Formula	Space group	Functional	Remark	Result
Sr5CaTe6	C2/m	ML-r²SCAN and r²SCAN+rVV10	-	total (electronic + ionic) dielectric constant 10.5
SiO2 (001) (P4_12_12)/InN (0001)A (P6_3mc) heterojunction	-	ML-r²SCAN+rVV10 with HSE06 band edges	-	valence band discontinuity ΔE_v (positive if higher in SiO2) -2.58 eV
NbP (001) (I4_1md) on a KTaO3 (110) (Pm-3m) substrate	-	ML-r²SCAN+rVV10	this method failed a lab check	ideal work of separation 2.17 J m-2
Mg2GaSbN4	Cm	ML-r²SCAN+rVV10	-	estimated electronic band gap 1.47 eV
TiNi on CdS(0001)	-	ML-r²SCAN with HSE06 band edges	this method failed a lab check	electron Schottky barrier -0.25 eV
SnY2Te2S2 (001)	Pnma	ML-r²SCAN+rVV10	-	ionisation energy 5.27 eV
amorphous Ga53Sn41Zn6 oxide	-	ML-r²SCAN+rVV10	a learned potential made the glass	mass density (ρ) 5.97 g/cm³
SrSi4O9	P31m	ML-DFT-r2SCAN	-	average electron effective mass 0.53 m_e
MoAl5 on a β-Ga2O3 (001) substrate	-	ML-r²SCAN with HSE06 band edges	this method failed a lab check	electron Schottky barrier -0.13 eV
Ba5Ru2Ag	I4/mcm	ML-DFT-r2SCAN	-	Drude plasma frequency 1.79 eV
SrHf0.5Ti0.5O3/LaYO3 heterojunction, pseudomorphic on NdGaO3(001)	-	an ML model of a dielectric-dependent hybrid + SOC	this method failed a lab check	valence band discontinuity ΔE_v (positive if higher in SrHf0.5Ti0.5O3) -0.21 eV
Li3N (10-10) (P6/mmm) on a MgB4 (100) (Pnma) substrate	-	ML-r²SCAN+rVV10	this method failed a lab check	ideal work of separation 1.60 J m-2
melt-quenched amorphous Ti-O-N (N/(N+O) = 0.05)	-	ML-r²SCAN+rVV10	a learned potential made the glass	formation energy E_f -3.17 eV/atom
Cs2Tl3NpO6	C2/m	ML-DFT-r2SCAN	-	high-frequency dielectric constant ε_∞ 4.85
In0.4375Ga0.5625As/In0.3125Al0.6875As heterojunction, pseudomorphic on InAs(001)	-	ML-HSE06 + SOC	this method failed a lab check	valence band discontinuity ΔE_v (positive if higher in In0.4375Ga0.5625As) 0.29 eV
U2RuC2	I4/mmm	ML-DFT-r2SCAN	-	Drude plasma frequency 2.75 eV